Within ML-HSE06, on the structure from HSEsol, orthorhombic Fr8CsRb7As8F40 (space group Aea2, #41) is found to have a high-frequency dielectric constant (HSE06) of 2.2.
monoclinic La2HgO4 (space group C2/m, #12) was studied in ML-HSE06, where its ε_∞ equals 4.0.
NaCaO(OH) (space group Cmcm) was studied in ML-HSE06, where its ε_∞ equals 2.6.
Within ML-r2SCAN+U and HSE06, Nd3MoO6 (space group R-3) is found to have an ε_∞ of 4.2.
Within ML-HSE06, hexagonal CsCoCl3 (space group P63/mmc, #194) is found to have an ε_∞ of 3.0.
Within ML-HSE06, on the structure from r2SCAN, triclinic C20H16N4O16Pr2 (space group P-1, #2) is found to have an ε_∞ of 2.9.
monoclinic Li3Mg2MoO6 (space group C2/m, #12) was studied in ML-HSE06, where its ε_∞ equals 3.9.
orthorhombic BaCaMgAs2 (space group Cmc21, #36) was studied in ML-r2SCAN and r2SCAN+rVV10, where its ε_∞ equals 8.
TlSbS2 (space group R-3m) was studied in ML-r2SCANh, where its ε_∞ equals 13.
Within ML-r2SCAN, orthorhombic CaSeO4 (space group Pbcn, #60) is found to have a high-frequency dielectric constant ε_∞ (r2SCAN) of 3.0.
Within ML-HSE06, orthorhombic Sr6TiV3Pt2Br3O18 (space group Pbcm, #57) is found to have an ε_∞ of 3.9.
Within ML-r2SCANh, orthorhombic ScInAs2O6 (space group Pnma, #62) is found to have an ε_∞ of 4.0.
orthorhombic In2TiO5 (space group Cmcm, #63) was studied in ML-HSE06, where its ε_∞ equals 4.1.
MnTiO4 (space group Pmmn) was studied in ML-r2SCAN+U and HSE06, where its ε_∞ equals 6.7.
Within ML-r2SCAN, rhombohedral Ge2SeS (space group R3m, #160) is found to have a high-frequency dielectric constant ε_∞ (r2SCAN) of 9.
triclinic C28H30N4NiO8 (space group P-1, #2) was studied in ML-HSE06, where its ε_∞ equals 2.8.
trigonal Cs2PdC2 (space group P-3m1, #164) was studied in ML-r2SCAN, where its ε_∞ equals 5.0.
tetragonal AgSi2BP4 (space group I-42m, #121) was studied in ML-r2SCAN, where its high-frequency dielectric constant ε_∞ (r2SCAN) equals 12.
orthorhombic LuMnGe2O7 (space group Cmme, #67) was studied in ML-r2SCAN+U and HSE06, where its ε_∞ equals 3.9.
orthorhombic Sr5Sn2P6 (space group Pbam, #55) was studied in ML-HSE06, where its ε_∞ equals 8.
Rb3VF6 (space group R-3m) was studied in ML-HSE06, where its ε_∞ equals 2.1.
Within ML-HSE06, AgAu31S16 (space group R-3m) is found to have an ε_∞ of 6.7.
Within ML-r2SCAN, orthorhombic LaCoO3 (space group Pnma, #62) is found to have an ε_∞ of 8.
Within ML-r2SCAN, hexagonal KY3In2Se6 (space group P63mc, #186) is found to have a high-frequency dielectric constant ε_∞ (r2SCAN) of 7.1.